At the ML-r2SCAN+rVV10 with HSE06 band edges level, the Bi₂Se₃(0001)/cubic GaN(100) interface shows a valence offset (film less substrate) of 1.16 eV.
At the ML-r2SCAN+rVV10 with HSE06 band edges level, the AlPO₄(0001)/SiS₂(100) interface shows a valence offset (film less substrate) of -1.69 eV.
At the ML-r2SCAN+rVV10 with HSE06 band edges level, the NaCl(110)/TiO₂(110) (P4₂/mnm) interface shows a valence offset (film less substrate) of -0.34 eV.
At the ML-r2SCAN+rVV10 with HSE06 band edges level, the Na₃P(0001)/YCuS₂(100) interface shows a valence offset (film less substrate) of 1.55 eV.